Neural-network predictions for real and hypothetical materials (not first-principles results):

Cs3Y(BO3)2 (P-3m1)
functional: ML-DFT-r2SCAN
formation energy from the elements: -2.7 eV per atom

TiGeSi (Cmcm, orthorhombic), (010) facet
functional: ML-DFT-r2SCAN
CO adsorption energy (r2SCAN): -1.0 eV